Machine-learning estimates, not calculations

| Formula | Space group | System | Method | Energy released by the reaction Si_C(0) + K_i(+1) → Si_C–K_i(+1) [eV] |
|---|---|---|---|---|
| C | Fd-3m | K_i interstitial beside a Si_C substitution | ML-HSE06 | -0.19 |